Machine-learning estimates, not calculations

Formula, System, Method, Binding energy of the pair in charge state 0 [eV]
wurtzite GaN, interstitial Ga atom next to one Fe atom in place of a host Ga atom, ML-predicted HSE06, 1.95